| formula | space group | system | theory | remark | result |
|---|---|---|---|---|---|
| AuRu2In3O10 | P1 | - | ML-r2SCAN shifted to the HSE06 gap | - | zero-frequency electronic refractive index 2.8 |
| Al3Mg4 | P6_3/m | - | ML-DFT-r2SCAN | - | energy of the lowest plasmon mode 13 eV |
| CeAgLiCl6 | P-31c | - | ML-r2SCAN+rVV10 shifted to the HSE06 gap | - | 589 nm refractive index 2.4 |
| TlCl3 | P4/nmm | - | ML-r2SCAN shifted to the HSE06 gap+SOC | - | real part of the refractive index for E ∥ c at 589 nm 2.2 |
| Cu2CoSiS4 | I-42m | - | ML-r2SCAN and PBEsol+U | - | maximum longitudinal piezoelectric modulus e 0.1 C/m2 |
| CuPt2Ba2 | Immm | - | ML-DFT-r2SCAN | - | λ_dip (reflectance) 485 nm |
| Al4IrRhY2 | Amm2 | - | ML-DFT-r2SCAN | - | tensile modulus 119 GPa |
| Bi5SnBa2 | Pm | - | ML-r2SCAN+rVV10 | - | spectral reflectance R(λ) at 550 nm 59 % |
| Ag2CdF8 | C2 | at 300 K | ML-DFT-r2SCAN | - | κL along c 1.2 W/m-K |
| C9H10AuFO3S | Pm | - | ML-r2SCAN+SOC | - | SOC-corrected r2SCAN band gap 3.4 eV |
| VLaO4 | P2 | - | ML-DFT-r2SCAN | - | maximum thickness-mode electromechanical coupling coefficient k_t² 1.1 % |
| Sr2Bi2O2Se3 | C2/m | Sn on Bi's site, in the growth that favours it most | ML-r2SCAN with HSE06 band edges | further charges may be stable | ΔEf(q = -1) with the Fermi energy at the VBM 1.5 eV |